Rough figures, taken from calculations and perturbed at random

Q: What does approximate HSE06 give for a S_O substitution paired with sulfur at an oxygen site in α-quartz SiO2?
A: The CBM-referenced depth of ε(+2/+1) is 5.65 eV.

Q: What does approximate HSE06 give for S on N's site next to interstitial N in wurtzite AlN in P63mc (remark: the host may rearrange around S_N–N_i(+2))?
A: The +2/+1 level below the conduction band minimum is 4.43 eV.